Estimates from a network trained on simulations for real and hypothetical materials (not calculations)

ML-HSEsol run on CoPSe [P3] (remark: without LO-TO splitting) finished: highest-frequency Γ mode without LO–TO splitting = 452 cm^-1
ML-r2SCAN+rVV10 run on C18K8F16I2N4 [Cc] finished: conduction-band effective mass = 6.5 m₀
ML-r²SCAN run on antiperovskite Y3InC finished: G = 70 GPa
ML-r²SCAN run on BaPbBr4 [P4/mmm], (001) surface finished: surface energy = 0.15 J m⁻²
ML-r2SCAN+rVV10 run on Pt(001)–Ca-terminated CaZrO3(010) (orthorhombic perovskite type) interface (remark: this method failed a lab check) finished: interfacial work of separation = 1.50 J m⁻²
ML-r2SCAN+rVV10 with HSE06 band edges run on cubic ZnSe(110)/tetragonal InGaAs2(100) [zincblende (110)] heterojunction finished: ΔEv (ZnSe relative to InGaAs2) = -1.04 eV
ML-r²SCAN run on Y2Rh2Si [C2/c] finished: unscreened plasma frequency = 2.81 eV
an ML model of a dielectric-dependent hybrid + spin-orbit coupling run on junction between NaNbO3 and AgTaO3, coherently strained to (001)-oriented GdScO3 (remark: this method failed a lab check) finished: ΔEc (AgTaO3 relative to NaNbO3) = 0.54 eV
ML-r²SCAN run on Ba2LaN6 [P2_1/c] finished: E_form = -0.76 eV atom⁻¹
ML-r²SCAN run on K2Sb4S7 [Pca2_1] finished: optical permittivity ε_opt = 7.04
ML-RPBE run on ScFeAl2 [R-3m], (0001) surface finished: ΔE_H (RPBE) = -0.48 eV
ML-r2SCAN+U run on Ce2Cr12P6O31 [P-1] finished: E_form = -2.51 eV atom⁻¹
ML-r2SCAN with HSE06's shift run on amorphous Pb47Ti45Al8 oxide (remark: a learned potential made the glass; this method failed a lab check) finished: predicted band gap energy by the Tauc method = 3.54 eV
ML-r²SCAN run on NdMnGe [P4/nmm] finished: E_form = -0.70 eV atom⁻¹
ML-r2SCAN+U+rVV10 and HSE06 run on TiN4O4·2H2O [R-3] finished: optical permittivity ε_opt = 3.09
ML-r²SCAN run on NaCuS2 [I4_122] finished: E_form = -0.62 eV atom⁻¹
ML-r2SCAN+rVV10 run on Si0.46In0.32Ti0.12Ge0.1O1.84 glass (remark: a learned potential made the glass) finished: ΔE_form = -2.51 eV atom⁻¹
ML-r²SCAN run on NiTiO3 [Imm2], (010) surface, from the bulk band edges finished: valence band maximum below the vacuum level = 6.55 eV
ML-r2SCAN with HSE06 band edges run on C10H5Ag2N3O4 [Cc], Cl on O's site (remark: further charges may be stable) finished: acceptor level (0/−) above Ev = 1.39 eV
ML-r2SCAN with HSE06 band edges run on BaInAlO4 [R3m], Mg on Al's site (remark: further charges may be stable) finished: acceptor level (0/−) above Ev = 1.24 eV
an ML model of a dielectric-dependent hybrid + spin-orbit coupling run on SrHfO3/LaSc0.25In0.75O3 on PrScO3(001) (remark: this method failed a lab check) finished: ΔEc (LaSc0.25In0.75O3 relative to SrHfO3) = -0.21 eV
ML-r2SCAN+rVV10 with HSE06 band edges run on monolayer HfSe2 on Pt(100) (remark: this method failed a lab check) finished: barrier height ΦBn = 0.49 eV
ML-r2SCAN, with HSE06's ε∞ run on CsMoTcO7 [Pmn21] finished: ε(0) = 8.0
ML-HSE06 run on Gd7GaW12O48 [R3] (remark: without LO-TO splitting) finished: highest-frequency Γ mode without LO–TO splitting = 1049 cm^-1